The numbers that follow are not calculations or measurements: all are machine-learned estimates of what the specified method would give. Some random noise has been added.

What does ML-HSE06 give for the Eb (neutral defects, positive = bound) of a phosphorus–chromium defect pair (P_Ge–Cr_Si) in zinc-blende Si0.5Ge0.5 (ordered alloy structure)? 2.1 eV.
When a complex of interstitial copper and a hydrogen substitutional on oxygen in ceria (cerium(IV) oxide) (Fm-3m) is treated with ML-HSE06, the pair binding energy for neutral pair from neutral constituents (energy cost of separating the pair) is 2.12 eV.
Note that the ML-HSE06 binding energy (neutral pair from neutral constituents, positive = bound) for the Mn_Ge-La_Si complex in zinc-blende SiGe (ordered arrangement of the alloy atoms) is about 2.06 eV.
We consider a layer of Nb (110) on a substrate of BaO-terminated BaTiO₃ (001) with a sheet density of 1.4e15 oxygen atoms per cm² sandwiched between them (remark: not checked against measurements), for which the ML-r²SCAN relaxed separation work is 0.79 J/m².
The predicted bulk-to-interface segregation energy for bismuth occupying one Si site at the interface of SiGe (110) with an overlayer of Hf₅Ge₃ (remark: an idealized interface), using ML-r²SCAN, is -1.22 eV.
